Machine-learning estimates, not calculations

{"formula": "monoclinic hafnia", "case": "(F_O + Na_Hf) complex", "xc": "surrogate HSE06 hybrid DFT", "remark": "shallow levels aren't counted", "charge-state transition level (0/2-) referenced to the VBM [eV]": 1.43}